Machine-learning estimates for possibly hypothetical materials (not simulated directly):

crystal & symmetry & theory & remark & minimum lattice thermal conductivity [W/(m K)] \\
\hline
orthorhombic Ca₂Cu₅Au₅ & Pmmm & ML-r2SCAN meta-GGA & probably metallic, and in good metals electrons carry most of the heat & 0.629 \\
orthorhombic Sc₃Ir₄Si₄ & Immm & ML-r2SCAN meta-GGA & probably metallic, and in good metals electrons carry most of the heat & 1.04 \\
tetragonal Mg₄NiCo & I4/mcm & ML-r2SCAN meta-GGA & probably metallic, and in good metals electrons carry most of the heat & 0.93 \\
BaPt6B4 & P-3m1 & ML-r2SCAN meta-GGA & probably metallic, and in good metals electrons carry most of the heat & 0.649 \\
monoclinic HfMo₂S₈ & P2₁ & ML-r²SCAN+rVV10 & - & 0.575 \\
tetragonal Sr₂NiRhO₆ & I4/m & ML-r²SCAN+U & - & 1.27 \\
tetragonal Ba₂CoF₆ & I4/mmm & ML-r²SCAN+U & - & 0.84 \\
LaNi4Ag & Cmmm & ML-r2SCAN meta-GGA & probably metallic, and in good metals electrons carry most of the heat & 0.89 \\
orthorhombic Ba₃Sr₁₅La₂Zn₂₀ & Pmmm & ML-r2SCAN meta-GGA & probably metallic, and in good metals electrons carry most of the heat & 0.419 \\
monoclinic KHgInSe₃ & Cm & ML-r²SCAN+rVV10 & - & 0.322 \\
orthorhombic Ba₂OS & Pmn2₁ & ML-r2SCAN meta-GGA & - & 0.504 \\
orthorhombic SrLaCu₂ & Amm2 & ML-r2SCAN meta-GGA & probably metallic, and in good metals electrons carry most of the heat & 0.376 \\
monoclinic Mg₅Co₄Po₅B₆O₃₀ & P2₁ & ML-r2SCAN meta-GGA & - & 1.43 \\
tetragonal CaYCr₅P₂ & P4/mmm & ML-r2SCAN meta-GGA & probably metallic, and in good metals electrons carry most of the heat & 1.00 \\
triclinic Pt₂Au₁₃ & P1̄ & ML-r2SCAN meta-GGA & probably metallic, and in good metals electrons carry most of the heat & 0.451 \\
tetragonal Pd₆SnAs & P4/mmm & ML-r2SCAN meta-GGA & probably metallic, and in good metals electrons carry most of the heat & 0.757 \\
tetragonal Ba₃Mn₂Ag & P4/mmm & ML-r2SCAN meta-GGA & probably metallic, and in good metals electrons carry most of the heat & 0.291 \\
tetragonal La₂RhPd₃Sn₄ & P4̄m2 & ML-r2SCAN meta-GGA & probably metallic, and in good metals electrons carry most of the heat & 0.499 \\
trigonal Y₃Mg₃RhRuCu & P3̄m1 & ML-r2SCAN meta-GGA & probably metallic, and in good metals electrons carry most of the heat & 0.666 \\
monoclinic SrZnSb & C2/m & ML-r²SCAN+rVV10 & - & 0.457 \\
NiRh2Si & Fm-3m & ML-r2SCAN meta-GGA & probably metallic, and in good metals electrons carry most of the heat & 1.21 \\
cubic LuSe & Fm3̄m & ML-r2SCAN meta-GGA & probably metallic, and in good metals electrons carry most of the heat & 0.534 \\
orthorhombic MgPtZn₂ & Cmcm & ML-r2SCAN meta-GGA & probably metallic, and in good metals electrons carry most of the heat & 0.666 \\
trigonal LaCaRh₂Al₂ & P3̄m1 & ML-r2SCAN meta-GGA & probably metallic, and in good metals electrons carry most of the heat & 0.570 \\